Surrogate-model predictions

| formula | space group | system | functional | remark | result |
|---|---|---|---|---|---|
| baddeleyite (ZrO2) | - | Mg in place of one Zr atom next to an extra, interstitial Ni atom | ML-predicted HSE06 | shallow levels aren't counted | transition level above valence band (+1/0) 1.32 eV |
| HfZrO4 | Pc | nearest-neighbor pair of an extra, interstitial copper atom and a lithium atom occupying a hafnium site, an ordered alloy | ML-HSE06 | shallow levels aren't counted | -1/-2 transition level relative to the CBM (downward) 2.37 eV |
| fluorite CeO2 | - | Hf on Ce's site next to Lu on Ce's site | ML-HSE06 | shallow levels aren't counted | 0/-1 level relative to the VBM 0.92 eV |
| La2O3 | P-3m1 | Re migration by the interstitial mechanism, hexagonal, charge +3 | ML-predicted r2SCAN | - | diffusion barrier 1.78 eV |
| 3C-SiC | - | one Lu atom in place of a host C atom and one C atom in place of a host Si atom side by side | estimated HSE06 | shallow levels aren't counted | +2/+1 level relative to the VBM 0.75 eV |
| o-HfO2 | Pca21 | first-neighbour pair formed by interstitial Li and one Ta atom in place of a host Hf atom | ML-estimated HSE06 | - | energy gain upon Ta_Hf(-1) + Li_i(+1) → Ta_Hf–Li_i(0) 0.55 eV |
| beta-Si3N4 | P63/m | one C atom in place of a host N atom adjacent to interstitial Na | ML-HSE06 | shallow levels aren't counted | ε(+1/0) referenced to the valence band edge 1.2 eV |
| alpha-Al2O3 | - | Be replacing an Al atom next to a Ni atom at an interstitial site | ML-HSE06 | - | E_B (neutral) 4.37 eV |
| zinc-blende GaAs | - | P_Ga substitutional defect and substitutional S on the As site side by side | ML-estimated HSE06 | - | binding energy (positive if they attract) (P_Ga(0) + S_As(+1) → P_Ga–S_As(+1)) 0.84 eV |
| diamond cubic Si | Fd-3m | N on Si's site next to interstitial vanadium (V, which isn't a vacancy) | ML-estimated HSE06 | - | pair binding energy (n-type limit, E$_{F}$ = E$_{c}$, > 0 is attractive) 2.1 eV |
| fluorite CaF2 | - | first-neighbour pair formed by substitutional Mg on the Ca site and the Sn_Ca substitutional defect | ML-estimated HSE06 | shallow levels aren't counted | +2/0 level, VBM-referenced 5.28 eV |
| diamond | - | Si on C's site next to interstitial Cl | surrogate HSE06 | - | fixed-charge binding energy (q = +1) 0.32 eV |